# Surrogate-model predictions for possibly hypothetical materials

With ML-r2SCAN+U, we obtain for CeCsF6Rb2 [P-1] a stiffness matrix element C44 of 10.6 GPa.
Calculations on GaSiV2 [I4_1md] with ML-r2SCAN meta-GGA yield a stiffness matrix element C44 of 122.8 GPa.
Calculations on Mn2MoZr3 [P4/mmm] with ML-r2SCAN meta-GGA yield a stiffness matrix element C44 of 35.8 GPa.
With ML-r2SCAN meta-GGA, we obtain for BiLaSTe2 [P3m1] a stiffness matrix element C44 of 15.7 GPa.
With ML-r2SCAN meta-GGA, we obtain for O11Te4Y2 [P2_1/c] a stiffness matrix element C44 of 37.1 GPa.
Calculations on Mg2HfTe4 [Cmmm] with ML-r2SCAN+rVV10 yield a stiffness matrix element C44 of 24.9 GPa.
With ML-r2SCAN meta-GGA, we obtain for Cu3Mg3Pt2Rh [P-62m] a stiffness matrix element C44 of 61.8 GPa.
Calculations on InMoN3 [C2/c] with ML-r2SCAN meta-GGA yield a stiffness matrix element C44 of 43.2 GPa.
With ML-r2SCAN meta-GGA, we obtain for ScZn9Zr2 [R-3m] a stiffness matrix element C44 of 60.3 GPa.
Calculations on AgSbO2 [Pm] with ML-r2SCAN meta-GGA yield a stiffness matrix element C44 of 15.8 GPa.
Calculations on Bi2Sn3Te6 [R-3m] with ML-r2SCAN+rVV10 yield a stiffness matrix element C44 of 28.0 GPa.
With ML-r2SCAN meta-GGA, we obtain for Ce4Rh3Sb8 [P-42m] a stiffness matrix element C44 of 38.9 GPa.
Calculations on AlAuPd4Sr4 [I4/mmm] with ML-r2SCAN meta-GGA yield a stiffness matrix element C44 of 18.8 GPa.
Calculations on Fe2Ge3Ni3Ru3V [Pmmm] with ML-r2SCAN meta-GGA yield a stiffness matrix element C44 of 103.0 GPa.
With ML-r2SCAN+U, we obtain for CaLaMn2O6 [P2_1/m] a stiffness matrix element C44 of 98.7 GPa.
With ML-r2SCAN meta-GGA, we obtain for Ga2Li3PdRh2 [P-4m2] a stiffness matrix element C44 of 77.1 GPa.
Calculations on AuNi2Pd3 [P-6m2] with ML-r2SCAN meta-GGA yield a stiffness matrix element C44 of 48.7 GPa.
Calculations on As2S3 [Pnma] with ML-r2SCAN+rVV10 yield a stiffness matrix element C44 of 12.5 GPa.
With ML-r2SCAN meta-GGA, we obtain for Al2Co2La2N [C2/m] a stiffness matrix element C44 of 48.5 GPa.
Calculations on Rb2SiTeSeS [C2/m] with ML-r2SCAN+rVV10 yield a stiffness matrix element C44 of 6.6 GPa.
Calculations on RbNa2PO4 [I-42m] with ML-r2SCAN meta-GGA yield a stiffness matrix element C44 of 23.3 GPa.
Calculations on As2HfMnO8 [I-4m2] with ML-r2SCAN+U yield a stiffness matrix element C44 of 77.5 GPa.
Calculations on V2FeCo2IrP2 [P-4m2] with ML-r2SCAN meta-GGA yield a stiffness matrix element C44 of 114.2 GPa.
With ML-r2SCAN+U, we obtain for Ba3Mn2O9Zr [P6_3/mmc] a stiffness matrix element C44 of 76.1 GPa.
With ML-r2SCAN meta-GGA, we obtain for Al2CrIr7Mn3Ti [P6_3/mmc] a stiffness matrix element C44 of 107.4 GPa.
With ML-r2SCAN meta-GGA, we obtain for Al5Co4Th [P4/mmm] a stiffness matrix element C44 of 108.2 GPa.
With ML-r2SCAN meta-GGA, we obtain for CaIn2N2 [R-3m] a stiffness matrix element C44 of 53.8 GPa.
Calculations on Sr3Sc3Ga12TePt8 [Amm2] with ML-r2SCAN meta-GGA yield a stiffness matrix element C44 of 35.8 GPa.
Calculations on Nb5Pt3Y [P321] with ML-r2SCAN meta-GGA yield a stiffness matrix element C44 of 69.4 GPa.
Calculations on LaSe3Yb [Cmcm] with ML-r2SCAN+rVV10 yield a stiffness matrix element C44 of 21.3 GPa.
Calculations on LaSc2MnCu8Ir3 [Cm] with ML-r2SCAN meta-GGA yield a stiffness matrix element C44 of 50.5 GPa.
With ML-r2SCAN meta-GGA, we obtain for Al3Au3CoGeMn8 [F-43m] a stiffness matrix element C44 of 75.7 GPa.